| compound | space group | functional | lowest principal unscreened plasma frequency [eV] |
|---|---|---|---|
| In2Sn2Pd3Au3 | I-4m2 | ML-r2SCAN | 4.94 |